Approximate values from a learned model for known or invented materials (not simulated directly).

According to ML-r2SCAN+rVV10, Ba2CaAg3Bi4 (space group P-4m2) has an interband contribution to ε_2 at 1.5 eV of 7.8. According to ML-r2SCAN+U, CuBaMn2O6 (space group I-42m) has an in-plane (ab) electron effective mass of 1.54 m₀.